Rough figures, taken from calculations and perturbed at random.

In approximate r2SCAN (Ansatz, relaxing), the per-defect segregation energy associated with Cu Σ11(113) with C_i at GB site 1 and C_Cu at the loose GB site (cell ×2) is -0.56 eV.
The predicted upper bound on the 3D migration barrier for La_{i} diffusion in rhombohedral lithium metatantalate (q = +3), using approximate r2SCAN, is 5.27 eV.
Method: approximate HSE06; property: binding energy E_b (> 0 is attractive) for E_F at midgap; structure: Lu on Hf's site next to Lu on Hf's site in monoclinic HfO2 (P21/c); value: about -0.01 eV.
Next is AlGaN2(0001) contacted by CuAl2 (remark: this method failed its lab check), where approximate r2SCAN with HSE06 band edges puts the p-type SBH at 2.9 eV.
The value we adopt for the approximate HSE06 binding energy E_b (> 0 is attractive) for neutral defects of the H-Be pair (H_{i}–Be_{B}) in h-boron nitride is about 5.01 eV.
For the interfacial segregation energy relative to bulk GaN of Se in place of N at the interface of AlN on GaN(0001) (2.85×10¹⁴ per cm²), approximate HSE06 yields about 0.0 eV.
Entry for the As-Al pair (As_{Ge}–Al_{Ge}) in rutile germanium(IV) oxide: approximate HSE06 binding energy E_b (> 0 is attractive) for neutral defects = 4.09 eV.
What does approximate r2SCAN with HSE06 band edges give for the p-type SBH of 3C-SiC(001) contacted by TiTe (remark: this method failed its lab check)? 1.84 eV.
The entry for Ru migration by the interstitial mechanism in MoS2 (P63/mmc, bulk 2H, charge 0) (remark: At the highest saddle the closed shell isn't the lowest electronic state; If the spin changes on the way, to 2 unpaired electrons, the barrier in r2SCAN could be as low as 0.87 eV; If the spin changes on the way, to 2 unpaired electrons, the barrier in HSE06 could be as low as 0.78 eV) records the approximate r2SCAN migration energy in the (0 0 1) plane as 1.20 eV.
Q: What is the approximate r2SCAN binding energy E_b (> 0 is attractive) for In_{Ga}^{0} + N_{O}^{0} ⇌ (In_{Ga}-N_{O})^{0} for the N-In pair (N_{O}–In_{Ga}) in beta-gallium sesquioxide? A: -0.5 eV.
The migration barrier in all three dimensions that approximate HSE06 assigns to B_{i} diffusion in zinc-blende gallium monophosphide (q = +1) is about 1.16 eV.
Density functional theory with approximate r2SCAN+rVV10 with HSE06 band edges puts the barrier height for electrons going from the bottom layer to the top layer for HfS2 on PdSe2 at about -0.7 eV.
In the approximate r2SCAN description of migration of the Au_{Ti}–V_{Ti} pair in hcp titanium, the vacancy–solute binding energy (positive values indicate attraction) is about 0.17 eV.
